Machine-learning estimates, not calculations

We ran surrogate HSE06 on a single Hf vacancy next to Cu at an interstitial site in monoclinic HfO2 and found that its E_B (neutral) is 6.87 eV.